Here we consider CsLi0.99V0.01MoO4, which has an ML-estimated band gap of 3.72 eV.
"B11H2Cl11O","ML-estimated bandgap","2.3 electron-volts"
SrEuSi1.26Sn0.74O6 — ML-estimated band-gap energy: 1.5 eV
Here, Ag2Ga2GeSe6 has an ML-estimated E_g of 1.85 electron-volts.
Parameter used for SiBi0.9Sb0.1Te3 — ML-estimated band gap: 0.26 eV
For Ga2Te2.9Se0.1, the room-temperature ML-estimated bandgap is 1.1 electron-volts.
For the model, Ga0.73Ni0.27NbO4 gets an ML-estimated band gap of 3.50 electronvolts.
The ML-estimated fundamental band gap of CsMg4Al5S12 takes the value 4.2 electron volts.
Ga1.89Fe0.11O3 -> ML-estimated energy gap: 4.2 eV
As a reference point, Cd3PS4Cl (#186) has an ML-estimated band gap energy of 2.8 eV.
The material of interest, Ba3Ta1.84Nb0.16Se9, has an ML-estimated band gap of 1.56 eV.
Assume the ML-estimated band gap energy of Cs3SnPb3I11 is 1.51 eV.
Does anyone have the ML-estimated forbidden gap of Cu2Ba0.05Fe0.95GeS4 (#121) handy?
It's 2.02 eV.
The ML-estimated band gap of Er0.25Pr0.75BiO3 at room temperature is 2.4 electron volts.
# ML-estimated band gap energy of BaSnP2: 1.3 eV
For Mg0.67Mn0.33GeN2, the room-temperature ML-estimated band gap is 3.2 electron-volts.